ML-r²SCAN+rVV10 predicts that C14H16Br2OS in P21 has a m_e* of 6 mₑ.

ML-PBEsol + spin-orbit coupling gives Zr2VPd9 in P4/mmm a room-temperature resistivity of 26 micro-ohm cm.

ML-HSE06 predicts that glassy Si0.64La0.36O1.66N0.11 (remark: a learned potential made the glass) has a predicted bandgap energy with band tails included of 5.2 eV.

ML-r²SCAN+rVV10 gives monolayer antimonene on W(100) a work of adhesion W_adh for rigid separation of 4.6 J/m2.

ML-r2SCAN predicts that Ho3ThPd8S8 in P-1 has an enthalpy of formation of -1.3 eV/atom.

ML-r2SCAN gives a dilute Ru impurity in Sn in I41/amd a solution energy relative to the elemental solute of 1.0 eV.

ML-r2SCAN predicts that the (10-12) surface of BaIrAl9 in P63/mmc has a γ_surf of 1.0 J/m2.

ML-r²SCAN+rVV10 predicts that glassy Ge12Si14Te74 (at.%) (remark: a learned potential made the glass) has a per-atom formation energy of 0.1 eV/atom.

ML-r2SCAN predicts that the (111) face of V2MnFe in P4/mmm has an electron work function of 4.2 eV.

ML-r2SCAN predicts that glassy Al0.54Hf0.46O0.66N0.71 (remark: a learned potential made the glass) has an ε(0) of 16.

ML-r²SCAN+rVV10 with HSE06 band edges predicts that F substituting for Se (F_Se) in InSiSe3 in P-31m (optimal growth conditions for forming the defect) (remark: further charges may be stable) has a formation energy ΔE_f with the Fermi level at the center of the bandgap of 0.6 eV.

ML-r²SCAN+rVV10 predicts that Cd2Sn18Bi6Se29S2 in Cm (remark: without LO-TO splitting) has a maximum zone-center phonon frequency (no LO-TO splitting) of 222 cm^-1.

ML-r²SCAN with HSE06's shift gives glassy ZrO2–SiO2 (56 mol% ZrO2, 44 mol% SiO2) (remark: a learned potential made the glass; this method failed a lab check) a predicted Tauc band gap of 5.5 eV.

ML-r2SCAN predicts that the (001) face of ZrPd2Ge2 in I4/mmm has an electron work function of 4.0 eV.

ML-r2SCAN predicts that KSbHTa3O10 in P-1 has an ε(0) of 24.

ML-HSE06 on a learned potential's paths gives Sc vacancy diffusion in Sc2O3 in Fddd (ion charge: 3, path: the easiest) a diffusion energy barrier of 1.9 eV.